ML estimates for possibly hypothetical materials (not calculations):

Within an ML model of a dielectric-dependent hybrid + SOC, the interface of potassium tantalate with Ba0.5Sr0.5TiO3 grown on SrSnO3(001) (remark: this method failed a lab check) is found to have an E_c(Ba0.5Sr0.5TiO3) - E_c(KTaO3) of -0.15 eV. the interface of β-Al1.5In0.5O3 with β-Al0.5Ga1.5O3 grown on β-Al0.25Ga1.75O3(010) was studied in an ML model of a dielectric-dependent hybrid + SOC (remark: this method failed a lab check), where its E_c(β-Al0.5Ga1.5O3) - E_c(β-Al1.5In0.5O3) equals -0.29 eV. Within an ML model of a dielectric-dependent hybrid + SOC, the interface of potassium tantalate with Ba0.5Pb0.5SnO3 grown on K0.5Ag0.5TaO3(001) (remark: this method failed a lab check) is found to have an E_c(Ba0.5Pb0.5SnO3) - E_c(KTaO3) of -0.31 eV. Within an ML model of a dielectric-dependent hybrid + SOC, the interface of SrZr0.75Hf0.25O3 with lanthanum scandate grown on SrTiO3(001) (remark: this method failed a lab check) is found to have an E_c(LaScO3) - E_c(SrZr0.75Hf0.25O3) of 0.78 eV. the interface of β-Al0.75Ga1.25O3 with β-In0.5Ga1.5O3 grown on β-Al1.5In0.5O3(001) was studied in an ML model of a dielectric-dependent hybrid + SOC (remark: this method failed a lab check), where its E_c(β-In0.5Ga1.5O3) - E_c(β-Al0.75Ga1.25O3) equals -0.96 eV. NaNbO3/K0.5Ag0.5NbO3 on SrHf0.25Ti0.75O3(001) was studied in an ML model of a dielectric-dependent hybrid + SOC (remark: this method failed a lab check), where its E_c(K0.5Ag0.5NbO3) - E_c(NaNbO3) equals -0.22 eV. SrZr0.25Hf0.75O3/LaScO3 on SrSn0.75Ti0.25O3(001) was studied in an ML model of a dielectric-dependent hybrid + SOC (remark: this method failed a lab check), where its E_c(LaScO3) - E_c(SrZr0.25Hf0.75O3) equals 0.48 eV. Ba0.5Sr0.5Zr0.25Hf0.75O3/Sr0.5Ca0.5ZrO3 on BiScO3(001) was studied in an ML model of a dielectric-dependent hybrid + SOC (remark: this method failed a lab check), where its E_c(Sr0.5Ca0.5ZrO3) - E_c(Ba0.5Sr0.5Zr0.25Hf0.75O3) equals 0.10 eV. Within an ML model of a dielectric-dependent hybrid + SOC, the interface of sodium metavanadate with sodium antimonate grown on LaAlO3(001) (remark: this method failed a lab check) is found to have an E_c(NaSbO3) - E_c(NaVO3) of -0.34 eV. Within an ML model of a dielectric-dependent hybrid + SOC, AgTaO3/KTaO3 on SrSnO3(001) (remark: this method failed a lab check) is found to have an E_c(KTaO3) - E_c(AgTaO3) of -0.12 eV. the interface of lanthanum indate with Sr0.5Ca0.5ZrO3 grown on SmScO3(001) was studied in an ML model of a dielectric-dependent hybrid + SOC (remark: this method failed a lab check), where its E_c(Sr0.5Ca0.5ZrO3) - E_c(LaInO3) equals 0.29 eV. the interface of La0.5Y0.5Al0.5In0.5O3 with lanthanum gallate grown on KTaO3(001) was studied in an ML model of a dielectric-dependent hybrid + SOC (remark: this method failed a lab check), where its E_c(LaGaO3) - E_c(La0.5Y0.5Al0.5In0.5O3) equals -0.52 eV. the interface of potassium niobate with Ba0.5Pb0.5SnO3 grown on PbSnO3(001) was studied in an ML model of a dielectric-dependent hybrid + SOC (remark: this method failed a lab check), where its E_c(Ba0.5Pb0.5SnO3) - E_c(KNbO3) equals 0.12 eV. Within an ML model of a dielectric-dependent hybrid + SOC, SrSn0.5Ti0.5O3/La0.5Y0.5ScO3 on SrTiO3(001) (remark: this method failed a lab check) is found to have an E_c(La0.5Y0.5ScO3) - E_c(SrSn0.5Ti0.5O3) of 1.43 eV. Within an ML model of a dielectric-dependent hybrid + SOC, LaScO3/BaSn0.25Ti0.75O3 on CaTiO3(001) (remark: this method failed a lab check) is found to have an E_c(BaSn0.25Ti0.75O3) - E_c(LaScO3) of -2.82 eV. the interface of yttrium indium oxide with LaGa0.25Sc0.75O3 grown on LaAl0.5Sc0.5O3(001) was studied in an ML model of a dielectric-dependent hybrid + SOC (remark: this method failed a lab check), where its E_c(LaGa0.25Sc0.75O3) - E_c(YInO3) equals 1.34 eV. Within an ML model of a dielectric-dependent hybrid + SOC, the interface of K0.5Ag0.5TaO3 with lanthanum scandate grown on K0.5Ag0.5TaO3(001) (remark: this method failed a lab check) is found to have an E_c(LaScO3) - E_c(K0.5Ag0.5TaO3) of 2.51 eV. β-In0.5Ga1.5O3/β-Al0.25Ga1.75O3 on β-AlIn0.5Ga0.5O3(−201) was studied in an ML model of a dielectric-dependent hybrid + SOC (remark: this method failed a lab check), where its E_c(β-Al0.25Ga1.75O3) - E_c(β-In0.5Ga1.5O3) equals 0.23 eV. the interface of lead titanate with LaGa0.5In0.5O3 grown on GaScO3(001) was studied in an ML model of a dielectric-dependent hybrid + SOC (remark: this method failed a lab check), where its E_c(LaGa0.5In0.5O3) - E_c(PbTiO3) equals 1.95 eV. Within an ML model of a dielectric-dependent hybrid + SOC, the interface of Sr0.5Pb0.5Zr0.75Hf0.25O3 with Ca0.5Pb0.5SnO3 grown on SrTiO3(001) (remark: this method failed a lab check) is found to have an E_c(Ca0.5Pb0.5SnO3) - E_c(Sr0.5Pb0.5Zr0.75Hf0.25O3) of -0.71 eV. Within an ML model of a dielectric-dependent hybrid + SOC, the interface of β-AlGaO3 with β-Ga2O3 grown on β-Al0.5Ga1.5O3(010) (remark: this method failed a lab check) is found to have an E_c(β-Ga2O3) - E_c(β-AlGaO3) of -1.12 eV. the interface of lead metastannate with potassium niobate grown on BaSn0.5Ge0.5O3(001) was studied in an ML model of a dielectric-dependent hybrid + SOC (remark: this method failed a lab check), where its E_c(KNbO3) - E_c(PbSnO3) equals -0.63 eV. the interface of barium germanate with CaZr0.75Ti0.25O3 grown on BaTiO3(001) was studied in an ML model of a dielectric-dependent hybrid + SOC (remark: this method failed a lab check), where its E_c(CaZr0.75Ti0.25O3) - E_c(BaGeO3) equals 2.88 eV. Within an ML model of a dielectric-dependent hybrid + SOC, the interface of strontium hafnate with SrHf0.75Ti0.25O3 grown on BaZr0.75Sn0.25O3(001) (remark: this method failed a lab check) is found to have an E_c(SrHf0.75Ti0.25O3) - E_c(SrHfO3) of -1.34 eV.